Rough figures, taken from calculations and perturbed at random.

The short answer is that the approximate r2SCAN binding energy (positive if they attract) (C_N(0) + v_N(+1) → C_N–v_N(+1)) for the (Vac_N–C_N) defect complex in sinoite (disilicon dinitride oxide) (remark: C_N–v_N(+1) can rearrange into a lower defect; C_N–v_N can rearrange into a lower defect; v_N can rearrange into a lower defect) is about 0.53 eV.
This section concerns migration of the hafnium interstitial in α-quartz germania (P3₁21, q = +2) (remark: The program warned of excitonic_instability at the lowest form or on the highest hop, so an electronic state may not be the lowest; At the highest saddle the closed shell isn't the lowest electronic state), whose upper bound on the migration barrier (in all three dimensions) in approximate r2SCAN is about 2.62 eV.
Question: For Cr migration by the interstitial mechanism in HfO2 (P21/c, monoclinic, charge +3, unpaired electrons: 3), what is the migration barrier (along [1 0 1]) in approximate HSE06? Answer: about 2.48 eV.
For the hole barrier from the first layer into the second of the LaScO₃/SrZrO₃ heterojunction (substrate: LaScO₃(001)), approximate dielectric-dependent hybrid with spin–orbit coupling yields about 0.7 eV.
For the transition level below conduction band (-2/-3) for the (P_S–C_S) defect complex in 2H-molybdenum disulphide (P6₃/mmc) (remark: C_S–P_S(-2) has its parts in two layers; C_S–P_S(-3) has its parts in two layers; at or just beyond a band edge in HSE06), the approximate HSE06 value is 0.07 eV.
The lowest energy found relative to the nearest pair (charge +1, 4.47 Å apart) that approximate r2SCAN assigns to the (Ge_Ga–Al_Ga) defect complex in β-gallium(III) oxide is -0.2 eV.
We report the approximate r²SCAN+rVV10 with HSE06 band edges hole barrier from the lower sheet into the upper for a bilayer with PtSeS on top of MoₓW₁₋ₓS₂ (x = 0.75) (remark: this method failed a lab check: barrier for holes) as 0.30 eV.
Question: For Se_Ge or Se_Si at the Si₀.₅Ge₀.₅/Si(111) interface (1.95×10¹⁴ cm⁻²) (remark: the alloy is an ordered stand-in), what is the partition energy (inside Si0.5Ge0.5 less inside Si) in approximate HSE06? Answer: about 0.0 eV.
Going by approximate HSE06 with spin–orbit coupling, the electron barrier from the first layer into the second for the InAs/In₀.₁₂₅Ga₀.₈₇₅As₀.₁₂₅Sb₀.₈₇₅ heterojunction (substrate: InAs(110)) should be about 1.04 eV.
Density functional theory with approximate HSE06 puts the binding energy (positive if they attract) (between neutral defects) for C on P's site next to Sn on In's site in zinc-blende InP (F-43m) at 1.7 eV.
The approximate HSE06 result for the binding energy (positive if they attract) (Fermi level at mid-gap) of the (N_P–Be_In) defect complex in indium(III) phosphide is 0.30 eV.
Entry for the GaSb/GaAs₁₋ₓSbₓ (x = 0.8125) heterojunction (substrate: InAs(001)): approximate HSE06 with spin–orbit coupling electron barrier from the first layer into the second = -0.3 eV.
We consider P-6m2 WN(10-10) on P21/c LaVO4(011) (remark: this method failed a lab check: a barrier's change between two metals on one substrate), for which the approximate r²SCAN+rVV10 with HSE06 band edges hole barrier is 3.55 eV.
[approximate r²SCAN (VASP, relaxed, cutoff ev: 450)] The segregation energy from the bulk for B_Si at the a-Ti₀.₅₀Si₀.₅₀/Si contact (plane 5, site 2, 4 Si neighbours, sample 1) is -0.45 eV.
The approximate HSE06 with spin–orbit coupling result for the hole barrier from the first layer into the second of the InSb/In₀.₉₃₇₅Al₀.₀₆₂₅As₀.₁₈₇₅Sb₀.₈₁₂₅ heterojunction (substrate: InSb(001)) (remark: a layer has next to no gap) is 0.01 eV.
Evaluating the transition level above valence band (+1/0) for the (N_O–Mg_Si) defect complex in alpha-quartz silicon dioxide (P3₂21) (remark: Mg_Si–N_O can rearrange into a lower defect) with approximate HSE06 gives 2.5 eV.
The lowest energy found relative to the nearest pair (charge +2, 3.22 Å apart) for the (Vac_O–Ga_Al) defect complex in corundum (aluminum oxide), according to approximate r2SCAN, is about 0.23 eV.
If approximate r²SCAN+rVV10 with HSE06 band edges is used for MoTe2 on WSi2N4 (remark: this method failed a lab check: barrier for holes), the resulting hole barrier from the lower sheet into the upper is about -0.46 eV.
